Machine-learning estimates, not calculations

crystal; method; remark; work of separation [J/m²]
hexagonal WC(10-10) on top of D03 LaMg3(110); ML-r2SCAN+rVV10; -; 3.3
body-centered cubic Mo(111) on top of ζ-Fe2N-type V2C(010); ML-r2SCAN+rVV10; -; 5.2
Mg(0001) on Al2O3(01−12) (corundum structure); ML-r2SCAN+rVV10; this method failed a lab check: a work of adhesion's change between two substrates; 0.9
trigonal InSiTe3(0001) on top of rhombohedral KYS2(0001); ML-r2SCAN+rVV10; -; 0.3
MgCu2-type NdPt2(110) on top of cubic AgBr(100); ML-r2SCAN+rVV10; this method failed a lab check: work of separation; 1.5
trigonal Sc2C(0001) on top of hexagonal SrPd5(10-10); ML-r2SCAN+rVV10; -; 4.2
cubic PtSn2(110) on top of B2 TbZn(110); ML-r2SCAN+rVV10; -; 2
tetragonal SnO(001) on top of tetragonal ZnGa2Se4(100); ML-r2SCAN+rVV10; -; 0.3